ML estimates for materials that may not exist:

Calculations on Zn0.625Mg0.375S0.375Se0.625/Al0.1875Ga0.8125As0.875P0.125 grown on GaAs(001) with ML-HSE06 + spin-orbit coupling (remark: this method failed a lab check) yield a conduction band lineup (Al0.1875Ga0.8125As0.875P0.125 measured from Zn0.625Mg0.375S0.375Se0.625) of 0.02 eV.

With ML-HSE06 + spin-orbit coupling, we obtain for In0.6875Ga0.3125As/In0.9375Al0.0625P0.625Sb0.375 grown on InAs0.5625P0.4375(110) (remark: this method failed a lab check) a conduction band lineup (In0.9375Al0.0625P0.625Sb0.375 measured from In0.6875Ga0.3125As) of 0.54 eV.

Calculations on In0.3125Al0.3125Ga0.375N/In0.25Al0.375Ga0.375N grown on GaN(10−10) with ML-HSE06 + spin-orbit coupling (remark: this method failed a lab check) yield a conduction band lineup (In0.25Al0.375Ga0.375N measured from In0.3125Al0.3125Ga0.375N) of 0.20 eV.

With ML-HSE06 + spin-orbit coupling, we obtain for Al0.125Ga0.875As/In0.9375Al0.0625As on InP(001) (remark: this method failed a lab check) a conduction band lineup (In0.9375Al0.0625As measured from Al0.125Ga0.875As) of -0.39 eV.

Calculations on ZnO/Al0.3125Ga0.6875N grown on ZnO(0001) with ML-HSE06 + spin-orbit coupling (remark: this method failed a lab check) yield a conduction band lineup (Al0.3125Ga0.6875N measured from ZnO) of 0.66 eV.

Calculations on In0.5Ga0.5As/In0.6875Ga0.3125P grown on GaAs(001) with ML-HSE06 + spin-orbit coupling (remark: this method failed a lab check) yield a conduction band lineup (In0.6875Ga0.3125P measured from In0.5Ga0.5As) of 0.34 eV.

Calculations on Al0.1875Ga0.8125Sb/InAs grown on ZnTe(001) with ML-HSE06 + spin-orbit coupling (remark: this method failed a lab check) yield a conduction band lineup (InAs measured from Al0.1875Ga0.8125Sb) of -1.07 eV.

Calculations on Al0.1875Ga0.8125As/In0.75Ga0.25P grown on In0.625Ga0.375P(001) with ML-HSE06 + spin-orbit coupling (remark: this method failed a lab check) yield a conduction band lineup (In0.75Ga0.25P measured from Al0.1875Ga0.8125As) of -0.13 eV.

With ML-HSE06 + spin-orbit coupling, we obtain for In0.0625Al0.9375P/GaP on GaAs(001) (remark: this method failed a lab check) a conduction band lineup (GaP measured from In0.0625Al0.9375P) of 0.27 eV.

Calculations on GaAs0.25Sb0.75/In0.75Al0.25As0.5P0.5 grown on InP0.875Sb0.125(001) with ML-HSE06 + spin-orbit coupling (remark: this method failed a lab check) yield a conduction band lineup (In0.75Al0.25As0.5P0.5 measured from GaAs0.25Sb0.75) of -0.16 eV.

Calculations on In0.125Al0.875N/In0.25Ga0.75N grown on AlN(0001) with ML-HSE06 + spin-orbit coupling (remark: this method failed a lab check) yield a conduction band lineup (In0.25Ga0.75N measured from In0.125Al0.875N) of -1.27 eV.

With ML-HSE06 + spin-orbit coupling, we obtain for Si0.6875Ge0.3125/Si0.3125Ge0.6875 on Si0.375Ge0.625(001) (remark: this method failed a lab check) a conduction band lineup (Si0.3125Ge0.6875 measured from Si0.6875Ge0.3125) of 0.36 eV.

With ML-HSE06 + spin-orbit coupling, we obtain for In0.5625Ga0.4375P/ZnSe0.8125Te0.1875 grown on GaAs0.0625P0.9375(001) (remark: this method failed a lab check) a conduction band lineup (ZnSe0.8125Te0.1875 measured from In0.5625Ga0.4375P) of 0.08 eV.

With ML-HSE06 + spin-orbit coupling, we obtain for InAs0.5P0.5/AlSb grown on InAs(001) (remark: this method failed a lab check) a conduction band lineup (AlSb measured from InAs0.5P0.5) of 1.14 eV.

With ML-HSE06 + spin-orbit coupling, we obtain for Al0.1875Ga0.8125As/In0.125Ga0.875P grown on GaAs(001) (remark: this method failed a lab check) a conduction band lineup (In0.125Ga0.875P measured from Al0.1875Ga0.8125As) of 0.01 eV.

With ML-HSE06 + spin-orbit coupling, we obtain for In0.4375Al0.5625As/InAs0.4375P0.5625 grown on GaSb(110) (remark: this method failed a lab check) a conduction band lineup (InAs0.4375P0.5625 measured from In0.4375Al0.5625As) of -0.33 eV.

Calculations on AlAs/Si0.625Ge0.25Sn0.125 grown on Si0.25Ge0.75(001) with ML-HSE06 + spin-orbit coupling (remark: this method failed a lab check) yield a conduction band lineup (Si0.625Ge0.25Sn0.125 measured from AlAs) of -0.11 eV.

With ML-HSE06 + spin-orbit coupling, we obtain for GaAs0.6875Sb0.3125/InP grown on InAs(001) (remark: this method failed a lab check) a conduction band lineup (InP measured from GaAs0.6875Sb0.3125) of 0.15 eV.

With ML-HSE06 + spin-orbit coupling, we obtain for In0.5Al0.125Ga0.375As/GaAs0.3125P0.1875Sb0.5 on In0.8125Al0.1875As(001) (remark: this method failed a lab check) a conduction band lineup (GaAs0.3125P0.1875Sb0.5 measured from In0.5Al0.125Ga0.375As) of 0.37 eV.

With ML-HSE06 + spin-orbit coupling, we obtain for GaAs0.625P0.375/Al0.625Ga0.375As0.8125P0.1875 grown on GaAs(001) (remark: this method failed a lab check) a conduction band lineup (Al0.625Ga0.375As0.8125P0.1875 measured from GaAs0.625P0.375) of -0.01 eV.

Calculations on ZnS0.25Se0.6875Te0.0625/Al0.3125Ga0.6875As0.5625P0.4375 grown on Si(001) with ML-HSE06 + spin-orbit coupling (remark: this method failed a lab check) yield a conduction band lineup (Al0.3125Ga0.6875As0.5625P0.4375 measured from ZnS0.25Se0.6875Te0.0625) of 0.17 eV.

Calculations on In0.3125Ga0.6875As/In0.375Al0.625As0.75P0.25 on In0.625Al0.375As(001) with ML-HSE06 + spin-orbit coupling (remark: this method failed a lab check) yield a conduction band lineup (In0.375Al0.625As0.75P0.25 measured from In0.3125Ga0.6875As) of 0.78 eV.

Calculations on In0.3125Ga0.6875As0.0625Sb0.9375/Ge grown on InP(001) with ML-HSE06 + spin-orbit coupling (remark: this method failed a lab check) yield a conduction band lineup (Ge measured from In0.3125Ga0.6875As0.0625Sb0.9375) of -0.43 eV.

With ML-HSE06 + spin-orbit coupling, we obtain for In0.4375Al0.1875Ga0.375As/Cd0.125Mg0.875S0.5Se0.5 grown on InP(001) (remark: this method failed a lab check) a conduction band lineup (Cd0.125Mg0.875S0.5Se0.5 measured from In0.4375Al0.1875Ga0.375As) of 0.68 eV.